Surrogate-model predictions

Task: estimate the ML-r2SCAN+rVV10 result for Er (10-10) deposited on TaN (10-10) [P-62m].
Answer: work per unit area to separate the interface into two free surfaces 4.1 J/m²

Q: What does ML-r2SCAN+rVV10 give for TiN(001) on MoO2(−101) (tugarinovite structure) (remark: this method has passed no lab check, and failed one on pairs that react)?
A: The reversible work per unit area to separate the interface into two free surfaces is 2 J/m².

Q: What does ML-r2SCAN+rVV10 give for ZrAl<sub>3</sub> (001) deposited on Nb<sub>3</sub>Te<sub>4</sub> (10-10)?
A: The work per unit area to separate the interface into two free surfaces is 1.5 J/m².

Task: estimate the ML-r2SCAN+rVV10 result for Re (0001) deposited on Ba<sub>2</sub>HfS<sub>4</sub> (001) (remark: this method failed a lab check: work of separation).
Answer: work per unit area to separate the interface into two free surfaces 1.5 J/m²